compound & space group & system & functional & remark & result \\
\hline
Co1 Mn1(110) slab & Pm$\bar{3}$m, No. 221 & - & ML-RPBE & - & E$_{ads}$(N) from RPBE -0.9 eV \\
As4 In1 Pr2 & P4/nmm, No. 129 & - & ML-r2SCAN & - & ΔE$_{f}$ -1.0 eV atom⁻¹ \\
C$_{8}$H$_{8}$B$_{2}$ & P2$_{1}$2$_{1}$2$_{1}$, No. 19 & - & ML-r2SCAN+rVV10 & - & hole effective mass m$_{p}$* 6 mₑ \\
Ca2 N1 Zn3(01$\bar{1}$2) slab & R$\bar{3}$m, No. 166 & - & ML-r2SCAN & - & WF 2.9 eV \\
Bi$_{0.5}$Y$_{0.5}$ScO$_{3}$/BiIn$_{0.5}$Ga$_{0.5}$O$_{3}$ heterostructure on NdGaO$_{3}$(001) & - & - & an ML model of a dielectric-dependent hybrid + SOC & this method failed a lab check & CBO (BiGa$_{0.5}$In$_{0.5}$O$_{3}$ relative to Y$_{0.5}$Bi$_{0.5}$ScO$_{3}$) -0.7 eV \\
In(101) on PbWO4(101) (scheelite structure) & - & - & ML-r2SCAN+rVV10 & this method failed a lab check & separation work 0.4 J/m^2 \\
CrP2 & Cmc21 & Cr and P on each other's sites, charge: 0 & ML-r2SCAN & - & formation energy of a pair of neighbouring anti-site defects 3.9 eV \\
Ca1 K3 Mg8 & R3m, No. 160 & neutral Ca monovacancy (V$_{\mathrm{Ca}}$), Ca-rich & ML-r2SCAN & - & formation enthalpy 1.6 eV \\
monoclinic Ni$_{3}$Sn$_{4}$(001)/cubic SrTiO$_{3}$(100) interface & - & - & ML-r2SCAN+rVV10 with HSE06 band edges & this method failed a lab check & n-type Schottky barrier height 0.3 eV \\
PbHf0.5Ge0.5O3/AgTaO3 on La0.5Bi0.5ScO3(001) & - & - & an ML model of a dielectric-dependent hybrid + SOC & this method failed a lab check & CBO (AgTaO$_{3}$ relative to PbHf$_{0.5}$Ge$_{0.5}$O$_{3}$) -0.1 eV \\
melt-quenched amorphous Sb$_{9}$P$_{10}$Se$_{81}$ & - & - & ML-r2SCAN+rVV10 & a learned potential made the glass & gravimetric density 4.3 g/cc \\
Na2Mg3V3AgO12 & Ibam & - & ML-r2SCAN & - & static dielectric constant 11 \\
As3 Ge2 Li1 O12 & R$\bar{3}$c, No. 167 & - & ML-r2SCAN+rVV10 & - & K$_{0}$ 114 GPa \\
Ca1 Mg5 & P$\bar{6}$2m, No. 189 & - & ML-r2SCAN & - & electron-phonon resistivity at 300 K 10 μΩ-cm \\
Cr1 O5 P1 Zn1 & C2/c, No. 15 & - & ML-r2SCAN+U and HSE06 & - & clamped-ion dielectric permittivity ε(∞) 3.5 \\
Ca1 Rh1 Ti2 & Cmcm, No. 63 & - & ML-PBEsol & - & ΔE$_{f}$ -0.3 eV atom⁻¹ \\
Pd2Ni3Ga & Pmmn & - & ML-r2SCAN & - & plasma frequency 4.4 eV \\
Ti3Ir7O20 & Cmmm & - & ML-TASK & - & predicted bandgap energy 0.0 eV \\
melt-quenched amorphous Bi$_{0.98}$Al$_{0.02}$O$_{0.965}$N$_{0.357}$ & - & - & ML-r2SCAN & a learned potential made the glass & static k value 27 \\
Ga1 Hf1 Ru1(311) slab & F$\bar{4}$3m, No. 216 & - & ML-r2SCAN & - & surface energy 1.6 J/m^2 \\
As1 Ba1 O1 Se2 V1 & C2/m, No. 12 & - & ML-r2SCAN & - & ΔE$_{f}$ -1.6 eV atom⁻¹ \\
Ag1 Cu1 Pt2 Th1 & I4mm, No. 107 & - & ML-r2SCAN & - & K$_{0}$ 147 GPa \\
B1 Pb3(010) slab & Cmcm, No. 63 & - & ML-r2SCAN & - & surface energy 0.2 J/m^2 \\
MgIn8Sn2 & P4/mmm & - & ML-r2SCAN & - & predicted bandgap energy 0.0 eV \\